Surrogate-model predictions

monoclinic HfO2 in P21/c, Na on Hf's site next to Y on Hf's site
functional: ML-hybrid DFT (HSE06)
pairing energy (positive = bound) for neutral pair from neutral constituents: 0.89 eV

ordered Hf0.5Zr0.5O2 in No. 7, Li_Zr-Va_Zr complex, alloy with ordered site occupancy
functional: estimated hybrid DFT (HSE06)
pairing energy (positive = bound) for Li_Zr⁻ + Va_Zr⁰ → (Li_Zr-Va_Zr)⁻: 1.5 eV

α-quartz GeO2, Hf_Ge-Na_i complex
functional: estimated hybrid DFT (HSE06)
pairing energy (positive = bound) for Hf_Ge⁰ + Na_i⁻ → (Hf_Ge-Na_i)⁻: 0.59 eV

4H-SiC in No. 186, Cl_Si-Mg_Si complex
functional: surrogate hybrid DFT (HSE06)
pairing energy (positive = bound) for neutral pair from neutral constituents: 3.93 eV

bixbyite In2O3, Ag_In-Al_In complex
functional: ML-hybrid DFT (HSE06)
pairing energy (positive = bound) for Ag_In⁺ + Al_In⁰ → (Ag_In-Al_In)⁺: 0.38 eV

cubic BN, F_N-P_N complex
functional: ML-predicted hybrid DFT (HSE06)
pairing energy (positive = bound) for F_N⁺ + P_N⁰ → (F_N-P_N)⁺: 0.5 eV

GaAs, W_Ga-H_i complex
functional: ML-predicted hybrid DFT (HSE06)
pairing energy (positive = bound) for W_Ga⁺ + H_i⁺ → (W_Ga-H_i)²⁺: 0.68 eV

monoclinic ZrO2 in No. 14, I_O-Zn_Zr complex
functional: estimated hybrid DFT (HSE06)
pairing energy (positive = bound) for Fermi level at the host's own trapped hole's level: 2 eV

β-Ga2O3, Mg_Ga-Si_O complex
functional: estimated hybrid DFT (HSE06)
pairing energy (positive = bound) for Mg_Ga⁻ + Si_O⁻ → (Mg_Ga-Si_O)²⁻: -0.81 eV

theta-Al2O3, Cl_O-Sc_Al complex
functional: ML-hybrid DFT (HSE06)
pairing energy (positive = bound) for n-type limit, EF = Ec: 0.47 eV

Si, Ag_Si-Al_Si complex
functional: ML-predicted hybrid DFT (HSE06)
pairing energy (positive = bound) for Ag_Si⁰ + Al_Si⁻ → (Ag_Si-Al_Si)⁻: 0.75 eV

2H-MoS2 in P63/mmc, Zr on Mo's site next to interstitial Na
functional: ML-predicted hybrid DFT (HSE06)
pairing energy (positive = bound) for neutral pair from neutral constituents: 2.25 eV

GaN, F_N-Y_Ga complex
functional: ML-predicted hybrid DFT (HSE06)
pairing energy (positive = bound) for neutral pair from neutral constituents: 0.8 eV

AlN, Mg_Al-Mn_Al complex
functional: surrogate hybrid DFT (HSE06)
pairing energy (positive = bound) for p-type limit, EF = Ev: 0.43 eV

C in No. 227, Na_i-O_i complex
functional: ML-predicted hybrid DFT (HSE06)
pairing energy (positive = bound) for Na_i⁺ + O_i⁰ → (Na_i-O_i)⁺: 0.97 eV

InGaZnO4 in P2/m, O on Zn's site next to interstitial O, an ordered alloy
functional: ML-estimated hybrid DFT (HSE06)
pairing energy (positive = bound) for O_Zn⁰ + O_i⁰ → (O_Zn-O_i)⁰: 1.61 eV

α-quartz SiO2 in No. 154, Al_Si-N_O complex
functional: surrogate hybrid DFT (HSE06)
pairing energy (positive = bound) for Al_Si⁻ + N_O⁰ → (Al_Si-N_O)⁻: -0.15 eV

zinc oxide (ZnO), pair made of K on the Zn site and a Zn vacancy
functional: ML-estimated hybrid DFT (HSE06)
pairing energy (positive = bound) for K_Zn⁻ + Va_Zn²⁻ → (K_Zn-Va_Zn)³⁻: -0.25 eV

HfSiO4 in I41/amd, Y on Hf's site next to a vacancy of O
functional: surrogate hybrid DFT (HSE06)
pairing energy (positive = bound) for neutral pair from neutral constituents: 3.41 eV

zincblende BAs, Va_B-Fe_i complex
functional: ML-predicted hybrid DFT (HSE06)
pairing energy (positive = bound) for Va_B²⁻ + Fe_i⁰ → (Va_B-Fe_i)²⁻: 2.34 eV

cubic Y2O3 in No. 206, Zn_Y-Va_O complex
functional: ML-predicted hybrid DFT (HSE06)
pairing energy (positive = bound) for neutral pair from neutral constituents: 4.13 eV

CuAu-I ordered In0.5Ga0.5As, C_In-Mn_In complex, alloy with ordered site occupancy
functional: surrogate hybrid DFT (HSE06)
pairing energy (positive = bound) for neutral pair from neutral constituents: 0.72 eV

MgO, Al_Mg-Li_i complex
functional: estimated hybrid DFT (HSE06)
pairing energy (positive = bound) for Al_Mg⁺ + Li_i⁺ + 2 e⁻ → (Al_Mg-Li_i)⁰: 0.05 eV

ceria (CeO2) in No. 225, N_O-Re_Ce complex
functional: ML-hybrid DFT (HSE06)
pairing energy (positive = bound) for N_O⁴⁺ + Re_Ce³⁺ → (N_O-Re_Ce)⁷⁺: -0.82 eV